These calculated values have been blurred a little, so none is exact.

The approximate HSE06 number for the transition level (0/2-) above Ev of a complex of substitutional nitrogen on the oxygen site and substitutional nitrogen on the oxygen site in quartz-type GeO2 is 3.78 eV.
The approximate r²SCAN functional places the transition level (0/2-) above Ev for a complex of substitutional silicon on the boron site and substitutional silicon on the boron site in h-BN (No. 194) (remark: Si_B–Si_B(-2) has rearranged away from the named sites) at about 4.84 eV.
Note on a vacancy of O next to a vacancy of O in hexagonal La2O3 (P-3m1): donor level (+/0) above Ev with approximate r²SCAN is 3.93 eV.
The table lists the approximate r²SCAN transition level (2+/0) above Ev for a complex of substitutional hafnium on the indium site and substitutional carbon on the oxygen site in bixbyite In2O3 (remark: C_O–Hf_In(+2) has rearranged away from the named sites) as 1.83 eV.
For a complex of a missing aluminum atom and substitutional boron on the aluminum site in wurtzite AlN (remark: B_Al–v_Al can rearrange into a lower defect), approximate r²SCAN gives the double acceptor level (-/2-) above Ev as about 1.90 eV.
